# Surrogate-model predictions

We ran ML-r2SCAN on Sr3Pd7Ag2 in R-3m and found that its bulk modulus is 94 GPa.